Mg24Fe7PdO32 (space group Pm-3m, No. 221); ML-r2SCAN+U; magnetisation 0.01 T
La2Ti3Si2 (space group P41212, No. 92); ML-r²SCAN; rms Fermi velocity 1.6 ×10⁵ m/s
Sr2IrZn5 (space group I4mm, No. 107); ML-r²SCAN; absorption of a small sphere in water (400 to 700 nm) 24 μm²/μm³
Ba2SiSc (space group R3m, No. 160); ML-r2SCAN+rVV10; states at Fermi level with spin-orbit coupling 0.55 per eV per atom
Ta5Ti2Fe6Ni5Ru6 (space group Pca21, No. 29); ML-r²SCAN; colour CIELAB (L*) 80
BaNbMoF9 (space group P-4, No. 81); ML-r²SCAN; magnetisation 0.16 T
V3Pd6Au2 (space group P4/mmm, No. 123); ML-r²SCAN; largest spin moment within a sphere 1.8 μB
film of Mo(110) on tetragonal zirconia-type ZrO2(101); ML-r2SCAN+rVV10 (remark: this method failed a lab check); work of adhesion (at most twice the metal's surface energy) 2.0 J/m²
Sc14CdSn3N12 (space group P63/mmc, No. 194); ML-r2SCAN+rVV10; cohesive energy 6.2 eV/atom
Zr3Nb4 (space group I4/mmm, No. 139); ML-r²SCAN; mean interband ε2 from 800 to 2500 nm 50
Ga2BiS4 (space group P4/nnc, No. 126); ML-r²SCAN; cohesive energy 3.5 eV/atom
MgCu2Ag (space group R-3, No. 148); ML-r²SCAN; vibrational free energy (1000 K) -416 meV/atom
Ba3YCu4 (space group P4/mmm); ML-r²SCAN; hydrostatic bulk modulus 31 GPa
BaAlZnIrRh2 (space group P213); ML-r²SCAN; reflectance (dip in reflectance) 47 %
N6H5CuOSe (space group P212121, No. 19); ML-r2SCAN+rVV10; estimated least direct gap 1.7 eV
Mg4Ir2Al5 (space group P2/m, No. 10); ML-r²SCAN; interband ε2 (1.25 eV) 38
HfMn6In2Sn4 (space group P6/mmm); ML-r²SCAN; lowest plasma frequency 3.0 eV
CaAl2TlPSe3S4 (space group P21/m), at 300 K; ML-r²SCAN; median free path (heat carriers) 1.8 nm
Sr3Li3Mo3AsS16 (space group P-1, No. 2); ML-r²SCAN; elastic constant (C33) 52 GPa
Y5GaTe4 (space group I4/m, No. 87); ML-r2SCAN+rVV10; elastic constant (C44) 21 GPa
In6CoAs7 (space group R3, No. 146); ML-r2SCAN+rVV10; density 5.9 g/cm³
KSrPO4 (space group P212121, No. 19), at 300 K; ML-r²SCAN; tunnelling percent of conductivity 24
Sc8P3O4 (space group C2/m, No. 12); ML-r²SCAN; absorption of a small sphere in water (400 to 700 nm) 25 μm²/μm³
AgMg(110) on NbC(001) (rock salt structure); ML-r2SCAN+rVV10 (remark: this method failed a lab check); work of adhesion (at most twice the metal's surface energy) 1.6 J/m²
Sr2Mn6SnS8O2 (space group I-42d); ML-HSE06; density 3.8 g/cm³
SrMgB2O5 (space group C2, No. 5); ML-r²SCAN; size of hydrostatic d 3.6 pC/N
Sc2Nb2Ni3 (space group R-3m, No. 166); ML-r²SCAN; interband ε2 (3 eV) 18
TlSbO4 (space group I41md, No. 109); ML-r²SCAN; highest phonon frequency 749 cm-1
K2Li4Ge2O7 (space group P1); ML-r2SCAN + SOC; valence spin splitting 0.1 meV
Sr2ZnSbN (space group P21/m); ML-r2SCAN+rVV10; highest longitudinal phonon frequency at gamma 652 cm-1
Cs4NaPaHgTe6 (space group Cc, No. 9); ML-r2SCAN+rVV10; vibrational free energy (100 K) 0 meV/atom
Ge2TeO5 (space group C2/c, No. 15); ML-r²SCAN; mean phonon frequency 363 cm-1